Surrogate-model predictions

* c-In2O3, N_O substitution beside Be at an In site: ML-HSE06 binding energy of the +2 complex 2.83 eV
* zircon-type HfSiO4, Sc_Hf substitutional defect and Ni at an interstitial site side by side: ML-HSE06 energy lowering upon pairing, Sc_Hf(-1) + Ni_i(+3) → Sc_Hf–Ni_i(+2) 1.88 eV
* zinc-blende InP, F in place of one P atom paired with Te in place of one P atom: ML-HSE06 binding energy for all-neutral constituents 0.62 eV
* anatase TiO2, Hf_Ti-H_i complex: ML-estimated HSE06 energy lowering upon pairing, Hf_Ti(0) + H_i(+1) → Hf_Ti–H_i(+1) -0.09 eV
* 4H-SiC (P63mc), Ti occupying one C site and P at a site normally held by Si side by side: ML-HSE06 binding energy of the neutral pair 1.51 eV
* zinc-blende GaSb, Ag on Ga's site next to interstitial K: ML-estimated HSE06 binding energy associated with Ag_Ga(-1) + K_i(+1) → Ag_Ga–K_i(0) 0.44 eV
* m-HfO2, interstitial copper paired with a copper atom at an interstitial site: ML-HSE06 charge-neutral pair binding energy 1.31 eV
* β-Ga2O3, complex of Te substituting for O and a Co interstitial: ML-estimated HSE06 equilibrium binding energy at mid-gap 0.11 eV